Estimates, from a fitted model

Columns: ML-estimated bulk modulus K [GPa]; ML-estimated shear modulus μ [gigapascals]; ML-estimated energy of formation [eV per atom]
cesium indium iodide Cs₃In₂I₉ is 10 5.6 -1.16
Al3CoCrNi is 150 88 -0.44
lanthanum nickel platinum selenide La₂NiPtSe₆ is 74 29.3 -1.26
tin beryllium phosphide Sn₅Be₂P₈ is 59 37.5 -0.20
NaGeC₂O₆ is 52 31.7 -1.74
barium potassium oxide Ba₀.₃₆K₀.₆₄O₂ is 35 14.2 -1.40
Pnma Al0.9018Bi0.1002Fe0.003HO2 is 120 81 -2.42
tetragonal dysprosium barium iron oxide Dy₂BaFe₂O₇ (I4/mmm) is 150 73 -2.93
cubic Ta₃Ge₀.₀₆Ga₀.₉₄ (Pm-3n) is 210 73 -0.18
cobalt iridium oxide Co₂Ir₃O₈ is 210 68 -1.01
magnesium monohydride (MgH) is 43 26.9 -0.12
VCo₂ intermetallic is 210 87 -0.14
cubic Mn₀.₁₈Fe₀.₈₂ intermetallic (Fm-3m) is 140 81 0.01
cadmium zinc sulfide Cd₀.₉₉Zn₀.₀₁S is 61 17.8 -0.78
CrOBr₀.₉₅I₀.₀₅ is 28 23.5 -1.72
NiTe₀.₇₅Se₀.₂₅ is 90 31.4 -0.29
Ni₃B₂(SiO₄)₃ is 170 95 -2.46
AgAsF6 is 19 7.1 -2.02
niobium tin germanide Nb₃Sn₀.₈₅₅Ge₀.₀₄₅ is 160 42.0 -0.17
hexagonal erbium manganese oxide Er₀.₈₃Mn₁.₁₇O₃ (P6₃cm) is 160 72 -2.91
Immm CsHLa2O3 is 55 28.4 -2.74
strontium silver oxide Sr₂AgO₄ is 100 46.8 -1.94
NH₄H₂TaO₄ is 32 18.1 -1.33
cubic ruthenium titanium phosphide RuTi₄P₁₂ (Im-3) is 140 98 -0.72
cobaltic oxide (Co₂O₃) is 240 113 -1.27
CrOF is 130 73 -2.65
tetragonal tantalum tin telluride TaSnTe (P4/nmm) is 68 37.5 -0.26
HoInFe₁₁ intermetallic is 130 66 -0.05
Ge₂Se₃S₈ is 13 9.1 -0.19
aluminum barium gadolinium oxide Al₂BaGd₂O₇ is 160 94 -3.62
cubic Sn₀.₆Pt₃.₄ intermetallic (Pm-3m) is 240 56 -0.24
cubic Ta₀.₁₂V₁.₈₈Al₂₀.₂ intermetallic (Fd-3m) is 90 45.9 -0.14